Surrogate-model predictions

With ML-HSE06, we obtain for a complex of Ti replacing Ga and a Mn interstitial in zincblende gallium monoarsenide (remark: shallow levels aren't counted) a transition level above valence band (+2/+1) of 0.37 eV.
With ML-HSE06, we obtain for a complex of N replacing O and a Cr interstitial in wurtzite beryllium monoxide (P6₃mc) (remark: shallow levels aren't counted) a transition level above valence band (0/-1) of 7.03 eV.